# Predictions of a model fitted to DFT for possibly hypothetical materials

Y3Rh2Sb3 in P63/mmc by ML-r2SCAN -> compression modulus 93 GPa
1L-α-In2Se3 (octahedral In down) contacted by TiC(100) by ML-r2SCAN+rVV10 with HSE06 band edges (remark: this method failed a lab check) -> barrier height Φ_Bn -0.4 eV